amorphous HfO₂-Ta₂O₅-La₂O₃ (molar ratio 58.2:25.5:16.3) was studied in ML-r²SCAN (remark: a learned potential made the glass), where its εs equals 20.2.
Within ML-HSE06, NaPdH5 (space group C2/c) is found to have an estimated energy band gap of 1.86 eV.
Within ML-r²SCAN, hexagonal Ca₃OsN₃ (space group P6₃/m) is found to have a bulk modulus B of 82 GPa.
Within ML-r2SCAN+U, triclinic LiV₄O₁₀ (space group P1) is found to have an E_form of -2.34 eV/atom.
Na3MoBr7 (space group Cm) was studied in ML-r2SCAN+U+rVV10, where its conduction-band effective mass equals 5.2 m_0.
the monoclinic Na₂HgS₂(010) surface (space group P2₁/c) was studied in ML-r2SCAN+rVV10, where its ionisation energy equals 5.03 eV.
The Sr–Ti exchange defect in tetragonal Ti₂Sr (space group I4/mmm) (charge: 0) was studied in ML-r²SCAN, where its E_f (close antisite pair) equals 1.96 eV.
Within ML-r2SCAN+rVV10, the rhombohedral Zn₄Te₃Se(11-20) surface (space group R3m) (from the bulk band edges) is found to have an ionisation energy of 5.30 eV.
Within ML-r2SCAN+D4, the (0001) surface of BiAlCl6 (space group R3) is found to have a surface energy of 0.08 J/m2.
Sr3GeO (space group Imma) was studied in ML-r²SCAN, where its conduction-band effective mass equals 0.185 m_0.
The (10-1) surface of C7H5ClN2O (space group P21/c) was studied in ML-BEEF-vdW, on RPBE's structures, where its BEEF-vdW nitrogen adsorption energy E_ads equals 2.13 eV.
amorphous Ta31As15Sb7S47 was studied in ML-r2SCAN+rVV10 (remark: a learned potential made the glass), where its energy of formation ΔEf equals -0.68 eV/atom.